amorphous Sb58La42 oxynitride with 22% N was studied in an ML model of a learned potential, where its dens. equals 5.47 g/cc.

Within ML-DFT-r2SCAN, C8H8O2 (#14) is found to have a mean linear CTE at room temperature of 21.6 ppm/°C.

A V_Zn center in ordered ThMg1.5Zn4.5S8 (#14) (at the chemical potential limit most favorable to the defect) was studied in ML-r²SCAN with HSE06 band edges (remark: further charges may be stable), where its formation energy with the Fermi level at midgap equals 0.77 eV.

half-Heusler CoNbSn was studied in ML-DFT-r2SCAN (remark: without LO-TO splitting), where its highest-frequency Γ mode without LO–TO splitting equals 254 cm-1.